Surrogate-model predictions

compound, method, remark, work of separation [J/m^2]
P63/mmc GaSe(0001) on P-3m1 MgCl2(0001), ML-predicted r²SCAN+rVV10, -, 0.23
MgIn2S4 (100) (Fd-3m) deposited on Sr2ZnN2 (001) (I4/mmm), ML-predicted r²SCAN+rVV10, -, 0.75
CuAlO2 (11-20) (P63/mmc) deposited on GeO2 (10-10) (P3121), ML-predicted r²SCAN+rVV10, -, 2.21
KSmS2 (0001) (R-3m) deposited on CaZnF4 (112) (I41/a), ML-predicted r²SCAN+rVV10, -, 0.31
AlB2 (10-12) (P6/mmm) deposited on Na2Te (110) (Fm-3m), ML-predicted r²SCAN+rVV10, this method failed a lab check: work of separation, 0.77
YB2 (10-11) (P6/mmm) deposited on K2PtCl4 (001) (P4/mmm), ML-predicted r²SCAN+rVV10, this method failed a lab check: work of separation, 2
InGaAs2 (100) (P-4m2) [zincblende (110)] deposited on RuSi (110) (P213), ML-predicted r²SCAN+rVV10, -, 1.92
Ca3SiO (100) (Pnma) deposited on SrGa4O7 (001) (C2/c), ML-predicted r²SCAN+rVV10, -, 2.17
MgAg (100) (Pm-3m) deposited on GaP (100) (F-43m), ML-predicted r²SCAN+rVV10, this method failed a lab check: work of separation, 1.85
PrPt2 (100) (Fd-3m) deposited on CaZnF4 (001) (I41/a), ML-predicted r²SCAN+rVV10, this method failed a lab check: work of separation, 1.67
Co2MnSi (111) (Fm-3m) deposited on Ga (001) (Cmce), ML-predicted r²SCAN+rVV10, -, 3.54
CoPt (101) (P4/mmm) deposited on Pt (111) (Fm-3m), ML-predicted r²SCAN+rVV10, -, 3.8
V5Si3 (101) (I4/mcm) deposited on W2B (211) (I4/mcm), ML-predicted r²SCAN+rVV10, -, 4.98
SrMg2Sb2 (0001) (P-3m1) deposited on CuGaSe2 (110) (I-42d), ML-predicted r²SCAN+rVV10, -, 0.65
P6/mmm TaB2(10-11) on P-3m1 SrMg2Sb2(0001), ML-predicted r²SCAN+rVV10, this method failed a lab check: work of separation, 1.28
Pd7Se2 (001) (P21/c) deposited on LaPb3 (100) (Pm-3m), ML-predicted r²SCAN+rVV10, -, 2.41
I4/mmm In(001) on Ibam Ba2ZnBi2(010), ML-predicted r²SCAN+rVV10, this method failed a lab check: work of separation, 0.8
Pd7Se2 (001) (P21/c) deposited on ZrIr3 (100) (Pm-3m), ML-predicted r²SCAN+rVV10, -, 4.08
CoSi2 (110) (Fm-3m) deposited on Zr2Se (110) (Pnnm), ML-predicted r²SCAN+rVV10, -, 3.57
Ti2O3 (11-20) (R-3c) deposited on Sr2Ge (001) (Pnma), ML-predicted r²SCAN+rVV10, this method failed a lab check: work of separation, 1.01
PrPt2 (110) (Fd-3m) deposited on LaCrO3 (001) (Pnma), ML-predicted r²SCAN+rVV10, this method failed a lab check: work of separation, 2.46
CsICl2 (10-11) (R-3m) deposited on CdS (10-10) (P63mc), ML-predicted r²SCAN+rVV10, -, 0.49
ZrRh3 (100) (Pm-3m) deposited on Pt (100) (Fm-3m), ML-predicted r²SCAN+rVV10, -, 6.04
La (001)/V-terminated V3Si (111) interface, ML-predicted r²SCAN+rVV10, "this method has passed no lab check, and failed one on pairs that react", 2.75